BrCdClO2Pb2 in #8 by ML-r2SCAN+rVV10 => E_form -1.3 eV atom⁻¹